Surrogate-model predictions

Compound	Space group	Case	Method	Binding energy (positive if they attract) (between neutral defects) [eV]
rutile germanium(IV) oxide	P42/mnm	Y_Ge–Li_Ge	ML-hybrid DFT (HSE06)	2
β-gallium sesquioxide	C2/m	Li_i–Sc_Ga	surrogate hybrid DFT (HSE06)	0.06